Crystal, Space group, System, Method, Remark, Result
P-3m1 CaI2(0001) on Fm-3m Cu(100), -, -, ML-r²SCAN+rVV10, this method failed a lab check, work of separation W_sep 0.5 J m⁻²
C2/m Hf2Te(100)/Fm-3m NaCl(110) interface, -, -, ML-r²SCAN+rVV10 with HSE06 band edges, this method failed a lab check, electron Schottky barrier 1.3 eV
F-43m ZnS(110)/P2_1/m Bi2In4S9(001) heterostructure, -, -, ML-r²SCAN+rVV10 with HSE06 band edges, -, valence band offset of ZnS with respect to Bi2In4S9 0.1 eV
Ca2In/AlSb(001) Schottky contact, -, -, ML-r2SCAN, -, interfacial energy σ -0.9 J m⁻²
monolayer α-In2Se3 (tetrahedral In down) on Mo(111), -, -, ML-r²SCAN+rVV10, -, W_ad (unrelaxed) 4.8 J m⁻²
Bi2Cr2O9, "P2_1/m, monoclinic", -, ML-HSE06, without LO-TO splitting, maximum zone-center phonon frequency (no LO-TO splitting) 1027 cm-1
BFMg2O3, "Pnma, orthorhombic", -, ML-r2SCAN, -, m_h* 3 m0
Fm-3m NiSi2(111)/I4/mmm Ba2ZnN2(001) interface, -, -, ML-r²SCAN+rVV10 with HSE06 band edges, this method failed a lab check, electron Schottky barrier 0.8 eV
AlP/In0.875Al0.125As0.5Sb0.5 heterojunction on a (001) GaSb substrate, -, -, ML-HSE06 + SOC, this method failed a lab check, conduction band offset of In0.875Al0.125As0.5Sb0.5 with respect to AlP 0.0 eV
As4Ca3, "Fdd2, orthorhombic", "V_As defect, at the defect's most favorable μ limit", ML-r²SCAN with HSE06 band edges, further charges may be stable, E_form (E_F at midgap) 1.0 eV
HoSi3B4MoP2Ir, Pbam, (110) surface, ML-r2SCAN, 4f levels left out, ionization energy 4.5 eV
CrCuIr3Mg2, "P4/mmm, tetragonal", "neutral V_Cu defect, copper chemical potential at its upper limit", ML-r2SCAN, -, E_form 1.3 eV
amorphous SiO2/HfO2 stack with an oxide layer whose cations are 75% beryllium and 25% strontium, -, -, ML-r2SCAN, a learned potential made the glass; this method failed a lab check; the HfO2 is largely crystalline, V_th shift -0.31 V
O2RbY, "Pbcn, orthorhombic", -, ML-r2SCAN, -, r2SCAN-calculated ε_inf 3.4
Cs5Ba3Sr2Ca5H15Se5, P4/nmm, (001) surface, ML-r2SCAN, -, surface energy 0.1 J m⁻²
InAs/Hg0.4375Zn0.25Cd0.125Mg0.1875Se heterojunction on a (001) InP substrate, -, -, ML-HSE06 + SOC, this method failed a lab check, valence band offset of InAs with respect to Hg0.4375Zn0.25Cd0.125Mg0.1875Se 0.7 eV
GaAl2As3, Cc, As on Ga's site, ML-r²SCAN+rVV10 with HSE06 band edges, further charges may be stable, E(0/-1) - E_VBM 2.0 eV
R-3m TlSbTe2(0001)/F-43m BeS(111)B heterostructure, -, -, ML-r²SCAN+rVV10 with HSE06 band edges, -, valence band offset of TlSbTe2 with respect to BeS 1.5 eV
H2NaO4V (101) surface, "C2, monoclinic", -, ML-r²SCAN+rVV10, -, ionization energy 7.2 eV
pucherite (bismuth vanadium tetraoxide), -, Cl_O defect, ML-r²SCAN with HSE06 band edges, further charges may be stable, E(+1/0) - E_VBM 2.5 eV
Rh3Se2Tb5 (01-18) surface, "R-3m, rhombohedral", -, ML-r2SCAN, -, surface energy 0.9 J m⁻²
Rh2Si/CdS(10-10) Schottky contact, -, -, ML-r2SCAN, -, interfacial energy σ 1.2 J m⁻²
Ge2O7Sn2, "C2, monoclinic", -, ML-r2SCAN, -, electron effective mass m* 1.2 m0
AsCdGaS, "R3m, rhombohedral", S_As defect, ML-r²SCAN+rVV10 with HSE06 band edges, further charges may be stable, E(+1/0) - E_VBM 1.4 eV